Mn3Ga6Mo2WO18 (No. 164) / ML-r2SCAN+U / hole effective mass: 7 mₑ
tungsten indium oxide (WIn2O6) (No. 72) / ML-r2SCAN / hole effective mass: 2.4 mₑ
Ca2PbTeO6 (No. 225) / ML-r2SCAN / hole effective mass: 0.9 mₑ
Sc2SiSe5 (No. 194) / ML-r2SCAN+rVV10 / hole effective mass: 1.0 mₑ
Cs3K5BaSbH9 (No. 164) / ML-r2SCAN / hole effective mass: 2.3 mₑ
Sr6MgBiSbTeN2 (No. 11) / ML-r2SCAN+rVV10 / hole effective mass: 0.7 mₑ
CeTeS5 (No. 15) / ML-r2SCAN / hole effective mass: 1.1 mₑ
tantalum thallium oxide (TaTlO4) (No. 141) / ML-r2SCAN / hole effective mass: 2.1 mₑ
MgCo4O10 (P-1) / ML-r2SCAN+U / hole effective mass: 5 mₑ
NaMnSeS (No. 4) / ML-r2SCAN / hole effective mass: 1.8 mₑ
AgAlO2 (P63/mmc) / ML-r2SCAN / hole effective mass: 2.0 mₑ
C13H17N7O (No. 2) / ML-r2SCAN+rVV10 / hole effective mass: 9 mₑ